Estimates from a network trained on simulations for known or invented materials (not first-principles results):

Crystal  Symmetry  Theory  Result
Hf6RuAl5  Cmmm  ML-r²SCAN  density of states at the Fermi level 0.572 per eV per atom
Ir1 La2 O5  I4/m  ML-r2SCAN+U  hydrostatic pressure coefficient of the energy gap -7 meV/GPa
Se2 Sr1 Te1  R-3  ML-DD-r2SCANH with spin-orbit coupling  bandgap difference (lowest direct − fundamental, DD-r2SCANH) 0.048 eV
C$_{36}$H$_{36}$N$_2$O$_3$Zn  C2  ML-r²SCAN  electronic part of the polarisability (α$_{el}$) 56.2 Å³ per formula unit
Ag2 Au1 F6 Pd1  P-1  ML-r²SCAN  bulk modulus under hydrostatic loading 41 GPa
Fe1 Mn1 Ru1 Se6  P4$_2$nm  ML-r2SCAN+U  fractional change in magnetic moment per fractional change in volume 1.01
Al4 Cu1 Sn3  P4/mmm  ML-r²SCAN  imaginary permittivity ε″ at 633 nm 28.9
TlSn(SeO4)(OH)  P21/m  ML-r2SCAN+rVV10  phonon free energy at 50 K 88.9 meV per atom